C₁₃H₁₈N₂O₄ (Cc, monoclinic) by ML-r²SCAN+rVV10, averaged at 300 K → average effective mass of holes 12.1 mₑ
amorphous Ga10Sb8Se82 by ML-r²SCAN+D3 (remark: a learned potential made the glass) → predicted E_gap (excl. tail states) 1.22 eV
RhSe (P6₃/mmc, hexagonal) by ML-GW (G0W0@HSE06) → predicted energy band gap 0.14 eV
NbGaO₃ (Cm, monoclinic), manganese-on-gallium substitution by ML-DFT-HSE06 (remark: further charges may be stable) → charge-state transition level (0/1-) referenced to the VBM 1.10 eV
Ga₂YBa₃O₄ (P-42m, tetragonal) by ML-DFT-PBEsol → predicted energy band gap 0.00 eV
ZnTiF₆·6H₂O (R-3, rhombohedral) by ML-r²SCAN+rVV10 → effective mass of holes 10.4 mₑ
PtWS₄ (Amm2, orthorhombic), Pt and W on each other's sites, charge: 0 by ML-r²SCAN+rVV10 → formation energy of a close antisite pair 4.09 eV
InGaSb2 (P-4m2), Sb on Ga's site, in the growth that favours it most by ML-r²SCAN+rVV10 with HSE06 band edges (remark: further charges may be stable) → energy of defect formation with the Fermi level at the gap centre 1.16 eV
a-Ho₂Si₂O₇ gate dielectric on single-layer WSe₂ by ML-r²SCAN with hybrid band edges (remark: a learned potential made the glass; this method failed a lab check; 4f levels left out) → conduction-edge offset (Ho₂Si₂O₇ relative to WSe₂) 2.12 eV
glassy zirconium titanium tantalum barium oxide (Ti/(Zr+Ti+Ta+Ba) = 0.27, Ta/(Zr+Ti+Ta+Ba) = 0.19, Ba/(Zr+Ti+Ta+Ba) = 0.13) by ML-DFT-r2SCAN (remark: a learned potential made the glass) → total dielectric constant (electronic + ionic) 21.4
RbSb2 (C2/m), N on Sb's site, in the growth that favours it most by ML-r²SCAN+rVV10 with HSE06 band edges (remark: further charges may be stable) → energy of defect formation with the Fermi level at the gap centre 2.93 eV
Os₄ThSe₁₀Ge₂ (C2/m, monoclinic) by ML-DFT-PBEsol → elastic shear modulus 63 GPa
bilayer of TiNbS₄ by ML-r²SCAN+rVV10 (remark: this method failed a lab check) → W_sep 0.349 J m⁻²
Zr (P63/mmc), dilute Ba solute by ML-DFT-r2SCAN → ΔH_sol (elemental solute reference) 2.42 eV
monolayer MoSSe (S side down) on TaC(100) by ML-r²SCAN+rVV10 with HSE06 band edges (remark: this method failed a lab check) → electron injection barrier 0.18 eV
La2CuHfO6 (C2/m) by ML-r²SCAN+U and HSE06 → low-frequency dielectric constant 25.0